Estimates, from a fitted model

Each compound, then its ML-estimated Debye temperature [K]
Y<sub>2</sub>Cd<sub>12</sub>Te<sub>9</sub>Se<sub>6</sub> = 170
IrMnWSi = 300
Na<sub>4</sub>Rh<sub>2</sub>O = 280
Ni<sub>0.62</sub>Au<sub>0.38</sub> = 270
BaGaNiO<sub>4</sub> = 350
H<sub>3</sub>Ge<sub>7</sub> (Cmcm, no. 63) = 280
Os<sub>0.98</sub>Ru<sub>0.02</sub> = 470
PrPbCl = 180
F$\bar{4}$3m AgCu$_4$Dy = 270
Sr<sub>7</sub>Ag<sub>3</sub> = 150
YbGa<sub>7</sub>Pt<sub>2</sub> = 250
HfNbTaN<sub>3</sub> = 540
BeTiO<sub>2</sub>Sb<sub>2</sub> = 330
VBNi2 = 490
SrNi4Ge11.75Si0.25 = 300
MnSi<sub>3</sub> = 730